compound  functional  remark  work of separation W$_{sep}$ [J/m²]
Sn(100)/β-silicon nitride-structured Si$_{3}$N$_{4}$(10$\bar{1}$0)  ML-r2SCAN+rVV10  this method failed a lab check  1.37
Al(111)/SrO(001)  ML-r2SCAN+rVV10  this method failed a lab check  0.90